Estimated by a model fitted to DFT

According to ML-estimated r2SCAN+rVV10, rhombohedral RbErS$_2$(10$\bar{1}$4)/rhombohedral KLuS$_2$(10$\bar{1}$4) has an interfacial work of separation of 1.1 J/m^2. According to ML-estimated r2SCAN+rVV10, BaSnF6(01-12) covered by TiAl(101) (remark: this method failed a lab check: work of separation) has an interfacial work of separation of 1.7 J/m^2. According to ML-estimated r2SCAN+rVV10, I4/mcm Ta2Si(101) on P63/mmc LaSeF(10-10) (remark: this method failed a lab check: work of separation) has an interfacial work of separation of 0.9 J/m^2. At the ML-estimated r2SCAN+rVV10 level, fcc Pb(110)/rock-salt InTe(100) shows an interfacial work of separation of 0.7 J/m^2. At the ML-estimated r2SCAN+rVV10 level, rhombohedral Pd$_{20}$Te$_7$(01$\bar{1}$2)/face-centered cubic Ag(100) shows an interfacial work of separation of 2.1 J/m^2. According to ML-estimated r2SCAN+rVV10, monoclinic Y$_2$Si$_2$O$_7$(010)/cubic Ca$_3$SnO(110) has an interfacial work of separation of 1.9 J/m^2. At the ML-estimated r2SCAN+rVV10 level, Pm-3m VIr3(111) on P-3m1 SrMg2N2(0001) (remark: this method failed a lab check: work of separation) shows an interfacial work of separation of 2.2 J/m^2. At the ML-estimated r2SCAN+rVV10 level, hexagonal YB$_2$(10$\bar{1}$1)/B2 YAg(100) shows an interfacial work of separation of 2.3 J/m^2.